Neither calculated nor measured, every value below is a machine-learned model's estimate of what the named method would find. Some random noise has been added.

For the work of adhesion (energy per area to part the interface into relaxed surfaces, leaving the impurity where the energy is lower) of Mo(110) bonded to rutile-type SiO<sub>2</sub>(100) with H at 1.5 atoms per nm² in between (remark: this method failed a lab check: a work of adhesion's change between two substrates), ML-estimated r2SCAN+rVV10 yields about 0.8 J/m^2.
For Ni(001)/Y<sub>2</sub>SiO<sub>5</sub>(001) with O impurities at 6.2e14 cm⁻² between film and substrate (remark: this method failed a lab check: a work of adhesion's change between two substrates), the ML-estimated r2SCAN+rVV10 relaxed adhesion energy (work per area to split the interface, minimized over which surface keeps the impurity) is about 1.07 J/m^2.
The ML-estimated DFT-r2SCAN data give the relaxed work of separation for a film of Al<sub>3</sub>Sc(111) on NbB(010) with C at a coverage of 1 ML at the interface (remark: not checked against measurements) as 2.7 J/m^2.
The relaxed work of adhesion that ML-estimated r2SCAN+rVV10 assigns to ε-TaN-type TaN(10-11) coated with Ag(111), with 7.2 atoms of Ti per square nanometre at the boundary (remark: this method has passed no lab check, and failed one on pairs that react) is about 2.63 J/m^2.
Here the relaxed interfacial work of separation for an overlayer of Ba(110) on TaN-terminated Ta<sub>2</sub>N(10-11) with N impurities at 1.3e15 cm⁻² at the buried interface (remark: not checked against measurements) is given by ML-estimated DFT-r2SCAN as about 1.9 J/m^2.
Entry for the In(101)/Sr-terminated SrMoO<sub>3</sub>(001) boundary decorated with 1.0e15 atoms/cm² of F (remark: not checked against measurements): ML-estimated DFT-r2SCAN impurity-modified work of separation = 0.6 J/m^2.
The ML-estimated DFT-r2SCAN prediction for the film-substrate work of separation (including relaxation, with the impurity remaining on the surface where it is more stable) of the Cd(0001)/CaO(110) boundary decorated with an amount of F equivalent to 0.73 ML (remark: not checked against measurements) is 2.2 J/m^2.
Checked the ML-estimated DFT-r2SCAN relaxed work of separation (impurity left on the energetically preferred surface) for the AgMg(110)/TiSi-terminated Ti<sub>5</sub>Si<sub>3</sub>(10-11) interface with an amount of F equivalent to 2/3 ML (remark: not checked against measurements) and got about 1.1 J/m^2.
ML-estimated DFT-r2SCAN puts the relaxed adhesion energy (work per area to split the interface, minimized over which surface keeps the impurity) for an overlayer of Na(110) on SnO(001) with Mn at an areal density of 10.4 nm^-2 at the buried interface (remark: not checked against measurements) at 0.7 J/m^2.
Entry for the W(110)/α-cristobalite-type SiO<sub>2</sub>(111) junction incorporating a sheet density of 1.0e15 N atoms per cm² (remark: not checked against measurements): ML-estimated DFT-r2SCAN interfacial work of separation = 0.2 J/m^2.
The relaxed work of separation (impurity left on the energetically preferred surface) that ML-estimated r2SCAN+rVV10 assigns to the In(101)-on-NbSi<sub>2</sub>(0001) interface carrying O at a dose of 6.3e14 cm^-2 (remark: this method has passed no lab check, and failed one on pairs that react) is 1.1 J/m^2.
Question: For Cu(111) on Mo<sub>2</sub>N(001) with Cl at 7.4 atoms per nm² between them (remark: this method has passed no lab check, and failed one on pairs that react), what is the relaxed film-substrate work of separation in ML-estimated r2SCAN+rVV10? Answer: 0.7 J/m^2.
Checked the ML-estimated DFT-r2SCAN relaxed film-substrate work of separation for the W(110)/ThO<sub>2</sub>(111) stack with Mg impurities at 6.5e14 cm⁻² between the layers (remark: not checked against measurements) and got 1.09 J/m^2.
The ML-estimated DFT-r2SCAN prediction for the relaxed separation work of Ti(0001)/Ti-terminated Ti<sub>5</sub>Si<sub>3</sub>(10-11) with a sheet density of 1.2e15 C atoms per cm² between film and substrate (remark: not checked against measurements) is about 3.59 J/m^2.
Note on WC-terminated W<sub>2</sub>C(110) covered first with N at a dose of 1.1e15 cm^-2 and then with RuAl(110) (remark: not checked against measurements): relaxed separation work (lower of the values for leaving the impurity on the film or on the substrate) with ML-estimated DFT-r2SCAN is about 1.83 J/m^2.
The table lists the ML-estimated DFT-r2SCAN separation energy per unit area (after relaxation, impurity kept on the side that minimizes the energy) for the interface between Ir(111) and Sr<sub>2</sub>TiO<sub>4</sub>(001) containing O at a coverage of 0.50 ML (remark: not checked against measurements) as 0.57 J/m^2.
Modelling the Bi(0001)/corundum-type Al<sub>2</sub>O<sub>3</sub>(0001) boundary decorated with 1.2e15 B atoms per square centimetre (remark: not checked against measurements) with ML-estimated DFT-r2SCAN, one finds that the work of separation (relaxed separated slabs minus the joined interface, per unit area, with the impurity on its preferred side) is 0.3 J/m^2.
